Within ML-r2SCAN meta-GGA, CoSi on CdSe(0001) is found to have a specific interface energy γi of 1.81 J/m².

YNiGeSi [Cmcm] was studied in ML-DFT (PBEsol), where its B0 equals 122 GPa.

Within ML-r2SCAN+rVV10, the hexagonal WC(11-20)/orthorhombic AlGaN2(010) [wurtzite (10-10)] interface (remark: this method failed a lab check) is found to have an ideal work of separation of 2.78 J/m².

Within ML-r2SCAN+rVV10, amorphous Sn0.64Zr0.24Zn0.12O1.88 (remark: a learned potential made the glass) is found to have a volumetric mass density of 6.21 g/cm³.